Calculated results with some random noise added

| crystal | system | functional | transition level above valence band (+2/+1) [eV] |
|---|---|---|---|
| wurtzite BeO | vacancy of Be next to a vacancy of O | approximate HSE06 | 0.59 |